Estimated by a model fitted to DFT

[estimated HSE06] HfO2 (Pca21), Al on Hf's site next to a vacancy of Hf (remark: shallow levels aren't counted): transition level above valence band (-3/-5) = 2.24 eV